Estimates, from a fitted model

For each compound: ML-estimated bandgap [electron-volts]; ML-estimated thermal conductivity [W/(m K)]; ML-estimated Debye characteristic temperature [kelvins]; ML-estimated melting point [kelvins]; ML-estimated formation energy [eV per atom]
SnCu2GeSe4, 1.22 1.6 230 864 -0.32
Zn₂Si₀.₂₅Mo₀.₇₅SeS₇, 2.02 1.7 240 945 -0.56
Pb₃Hf₂S₇, 1.31 0.8 200 1375 -1.14
InAg₃S₃, 1.56 0.34 160 992 -0.36
Nb₃Mg₂KO₁₀, 3.74 1.9 470 1647 -2.90
K2NaInBr6, 3.40 0.61 150 793 -1.62
B₅Hg₂IS₈.₈₃Se₀.₁₇, 2.62 1.4 230 959 -0.43
BrCl (P21/c), 2.52 1.2 130 218 -0.12
Y₀.₉₉Ce₀.₀₁PO₄, 8.55 10 570 1927 -3.42
Rb₂TeF₆, 5.00 0.8 190 793 -2.57
Ga₂CaGe₂O₈, 5.01 2.9 370 1671 -2.34
Ru₂LaRbO₆, 0.45 3.1 390 1628 -1.98
MnC2(AgN)2, 2.84 1.6 210 737 0.26
GaRb₅Se₄, 2.69 0.76 140 1047 -1.28
Cd0.08Hg0.92Te, 0.16 1.0 140 898 -0.19
NiFeO₂, 2.46 11 480 1782 -1.37
Na₅CsTe₃, 2.53 1.2 180 1113 -1.10
Bi₁.₈₃Sb₀.₁₇Te₃, 0.17 1.2 160 858 -0.16
Nb₃Zr₂Sr₂RbO₁₄, 3.77 1.3 430 1893 -3.21
In₀.₇B₀.₃As, 0.59 5.5 280 1135 -0.10
Bi₀.₂P₀.₈, 0.26 3.9 250 968 -0.05
Nb₂SiO₄ (No. 14), 0.95 4.4 540 1830 -2.58
cesium selenide (Cs₂Se), 3.26 0.78 110 919 -1.32
Rb₀.₄₅Cs₀.₀₅SiPb₁.₇₅S₄, 2.26 0.56 180 1088 -0.78